ML estimates for real and hypothetical materials (not calculations)

With ML-r²SCAN+rVV10, we obtain for the CoSi(110)/CuPd(110) interface (remark: this method failed a lab check) a work of separation of 3.44 J/m^2.

Calculations on the YAlO3(001)/Ru(0001) interface with ML-r²SCAN+rVV10 (remark: this method failed a lab check) yield a work of separation of 1.72 J/m^2.